ML estimates (not simulated directly):

When N on O's site in CaSr(AsO4)F [C2/c] is calculated with ML-r2SCAN with HSE06 band edges (remark: further charges may be stable), the (0/−) acceptor level above the valence band is 2.9 eV. When a substitutional magnesium impurity at the gallium site ($\mathrm{Mg_{Ga}}$) in CdGa$_4$As$_4$Se [R3m] is calculated with ML-r2SCAN with HSE06 band edges (remark: further charges may be stable), the (0/−) acceptor level above the valence band is 0.0 eV. When a substitutional vanadium impurity at the oxygen site in Al$_2$O$_3$ [C2/m] is calculated with ML-HSE06 (remark: further charges may be stable), the (0/−) acceptor level above the valence band is 4.9 eV. We ran ML-HSE06 on a substitutional lithium impurity at the beryllium site ($\mathrm{Li_{Be}}$) in Mg$_2$BeP$_2$ [P3m1] (remark: further charges may be stable) and found that its (0/−) acceptor level above the valence band is 0.0 eV. When F on Se's site in GeSe2 [I-42d] is calculated with ML-r2SCAN+rVV10 with HSE06 band edges (remark: further charges may be stable), the (0/−) acceptor level above the valence band is 1.2 eV. We ran ML-r2SCAN with HSE06 band edges on a silicon self-interstitial ($\mathrm{Si_{i}}$) in RaSiO$_3$ [Pnma] (remark: further charges may be stable) and found that its (0/−) acceptor level above the valence band is 4.8 eV. When an oxygen vacancy ($\mathrm{V_{O}}$) in Y$_2$As$_4$O$_9$ [P$\bar{1}$] is calculated with ML-r2SCAN with HSE06 band edges (remark: further charges may be stable), the (0/−) acceptor level above the valence band is 3.6 eV. We ran ML-r2SCAN+rVV10 with HSE06 band edges on a substitutional arsenic impurity at the selenium site ($\mathrm{As_{Se}}$) in In$_6$Se$_7$ [P2$_1$/m] (remark: further charges may be stable) and found that its (0/−) acceptor level above the valence band is 0.0 eV. We ran ML-HSE06 on a substitutional chromium impurity at the niobium site ($\mathrm{Cr_{Nb}}$) in NaNbO$_3$ [R$\bar{3}$c] (remark: further charges may be stable) and found that its (0/−) acceptor level above the valence band is 1.5 eV. We ran ML-r2SCAN with HSE06 band edges on Li on Be's site in BeZnGe2As4 [I-4] (remark: further charges may be stable) and found that its (0/−) acceptor level above the valence band is 0.0 eV. When an oxygen self-interstitial ($\mathrm{O_{i}}$) in Ca$_2$In$_2$O$_5$ [Fmmm] is calculated with ML-r2SCAN with HSE06 band edges (remark: further charges may be stable), the (0/−) acceptor level above the valence band is 1.7 eV. When a substitutional boron impurity at the carbon site ($\mathrm{B_{C}}$) in GeC [R3m] is calculated with ML-r2SCAN with HSE06 band edges (remark: further charges may be stable), the (0/−) acceptor level above the valence band is 0.6 eV. We ran ML-DD-RSH-CAM on a substitutional nitrogen impurity at the selenium site ($\mathrm{N_{Se}}$) in ZrSe$_3$ [P2$_1$/m] (remark: further charges may be stable) and found that its (0/−) acceptor level above the valence band is 0.5 eV. We ran ML-HSE06 on In on Cd's site in Cd4Se3S [P321] (remark: further charges may be stable) and found that its (0/−) acceptor level above the valence band is 1.9 eV. We ran ML-HSE06 on a substitutional oxygen impurity at the phosphorus site ($\mathrm{O_{P}}$) in RhP$_2$ [P2$_1$/c] (remark: further charges may be stable) and found that its (0/−) acceptor level above the valence band is 0.7 eV. We ran ML-HSE06 on a copper vacancy ($\mathrm{V_{Cu}}$) in S$_3$Cu$_2$Sb$_3$P$_6$ [I$\bar{4}$3m] (remark: further charges may be stable) and found that its (0/−) acceptor level above the valence band is 0.0 eV. When F on O's site in Pd(TaO3)2 [P21/c] is calculated with ML-DD-RSH-CAM (remark: further charges may be stable), the (0/−) acceptor level above the valence band is 3.5 eV. When Te vacancy in MgBe3Te4 [I-42m] is calculated with ML-HSE06 (remark: further charges may be stable), the (0/−) acceptor level above the valence band is 2.2 eV. We ran ML-HSE06 on a copper vacancy ($\mathrm{V_{Cu}}$) in Cu$_2$ZnSnS$_4$ [I$\bar{4}$2m] (remark: further charges may be stable) and found that its (0/−) acceptor level above the valence band is 0.1 eV. When a substitutional phosphorus impurity at the selenium site ($\mathrm{P_{Se}}$) in Rb$_2$Se$_2$ [P$\bar{6}$2m] is calculated with ML-HSE06 (remark: further charges may be stable), the (0/−) acceptor level above the valence band is 1.6 eV. When Al on Ti's site in TiO2 [P21/c] is calculated with ML-r2SCAN with HSE06 band edges (remark: further charges may be stable), the (0/−) acceptor level above the valence band is 0.6 eV. When a substitutional nitrogen impurity at the oxygen site ($\mathrm{N_{O}}$) in Na$_3$Cu$_2$O$_4$ [P2$_1$/c] is calculated with ML-r2SCAN with HSE06 band edges (remark: further charges may be stable), the (0/−) acceptor level above the valence band is 2.0 eV. We ran ML-r2SCAN with HSE06 band edges on a hydrogen interstitial ($\mathrm{H_{i}}$) in SrAg$_2$GeS$_4$ [P3$_2$21] (remark: further charges may be stable) and found that its (0/−) acceptor level above the valence band is 1.1 eV. When a substitutional nitrogen impurity at the oxygen site ($\mathrm{N_{O}}$) in Bi$_2$O$_3$ [Pc] is calculated with ML-HSE06 (remark: further charges may be stable), the (0/−) acceptor level above the valence band is 1.0 eV. We ran ML-r2SCAN with HSE06 band edges on Pb on Bi's site in BiCuPtS3 [P212121] (remark: further charges may be stable) and found that its (0/−) acceptor level above the valence band is 0.0 eV. We ran ML-DD-RSH-CAM on an oxygen vacancy ($\mathrm{V_{O}}$) in CaHfZrO$_5$ [C2/c] (remark: further charges may be stable) and found that its (0/−) acceptor level above the valence band is 6.5 eV. When a substitutional silicon impurity at the nitrogen site ($\mathrm{Si_{N}}$) in C$_8$H$_8$Cu$_2$N$_8$ [P2$_1$/c] is calculated with ML-HSE06 (remark: further charges may be stable), the (0/−) acceptor level above the valence band is 2.0 eV. We ran ML-r2SCAN+rVV10 with HSE06 band edges on N on S's site in AgGaS2 [Pmc21] (remark: further charges may be stable) and found that its (0/−) acceptor level above the valence band is 0.5 eV. We ran ML-r2SCAN+rVV10 with HSE06 band edges on a substitutional barium impurity at the bismuth site ($\mathrm{Ba_{Bi}}$) in BiSbTe$_3$ [R3m] (remark: further charges may be stable) and found that its (0/−) acceptor level above the valence band is 0.0 eV. When an iron self-interstitial ($\mathrm{Fe_{i}}$) in CuFeS$_2$ [P$\bar{4}$m2] is calculated with ML-r2SCAN with HSE06 band edges (remark: further charges may be stable), the (0/−) acceptor level above the valence band is 1.5 eV. When S on Se's site in LiY2CuSe4 [P21] is calculated with ML-DD-RSH-CAM (remark: further charges may be stable), the (0/−) acceptor level above the valence band is 2.8 eV.